Compound; Symmetry; Case; Functional; γ_surf [J m⁻²]
Gd3BiO6; R-3; (14-50) surface; ML-r2SCAN meta-GGA; 0.87
ZnPt2Mg8(001) slab; C2/m; -; ML-r2SCAN meta-GGA; 0.86
Ag5Sc6MgCa6(114) slab; Immm; -; ML-r2SCAN meta-GGA; 0.84
Zn7Rh6(110) slab; I4/mmm; -; ML-DFT (PBEsol); 1.79
HgAg2SiS4(10-2) slab; Pc; -; ML-r2SCAN+rVV10; 0.38
Sn7Mg2As2Te8(0001) slab; R-3m; -; ML-r2SCAN meta-GGA; 0.08
In4SnSb9Mo2Rh(0001) slab; P-6m2; -; ML-r2SCAN meta-GGA; 0.47
Mo3CuTe6(11-20) slab; P3m1; -; ML-r2SCAN meta-GGA; 0.73